At the ML-r2SCAN+rVV10 level, a fcc Cu(100)/orthorhombic YSi(001) junction shows a shortest nearest-neighbor distance across the interface of 2.32 angstrom.
At the ML-r2SCAN+rVV10 level, a cubic LiBr(100)/chalcopyrite MgGeP2(100) junction shows a shortest nearest-neighbor distance across the interface of 2.48 angstrom.
At the ML-r2SCAN+rVV10 level, a tetragonal TiAlN2(001) [rock salt (100)]/wolframite-type ZnWO4(110) junction shows a shortest nearest-neighbor distance across the interface of 1.82 angstrom.
According to ML-r2SCAN+rVV10, a rhombohedral Ba3As2O8(01-15)/orthorhombic GeF2(100) junction has a shortest nearest-neighbor distance across the interface of 1.91 angstrom.
According to ML-r2SCAN+rVV10, an orthorhombic Bi2S3(100)/cubic CdF2(111) junction has a shortest nearest-neighbor distance across the interface of 2.59 angstrom.
At the ML-r2SCAN+rVV10 level, a monoclinic XeF4(100)/tetragonal MgF2(110) junction shows a shortest nearest-neighbor distance across the interface of 2.00 angstrom.
At the ML-r2SCAN+rVV10 level, a trigonal Mg3Nb6O11(11-20)/cubic BAs(110) junction, lattice match 2 shows a shortest nearest-neighbor distance across the interface of 1.48 angstrom.
According to ML-r2SCAN+rVV10, Fd-3m PrPt2(100) on P63mc ZnO(11-20) has a shortest nearest-neighbor distance across the interface of 2.28 angstrom.
At the ML-r2SCAN+rVV10 level, a hexagonal Ti(0001)/tetragonal Ba4As2O(101) junction shows a shortest nearest-neighbor distance across the interface of 2.39 angstrom.
At the ML-r2SCAN+rVV10 level, a tetragonal TiAl(110)/hexagonal NbTe2(10-10) junction shows a shortest nearest-neighbor distance across the interface of 2.66 angstrom.
According to ML-r2SCAN+rVV10, a cubic LaPb3(100)/cubic YN(100) junction has a shortest nearest-neighbor distance across the interface of 2.53 angstrom.
According to ML-r2SCAN+rVV10, a Cu3Au-type NbIr3(100)/tetragonal SnO2(100) junction has a shortest nearest-neighbor distance across the interface of 1.92 angstrom.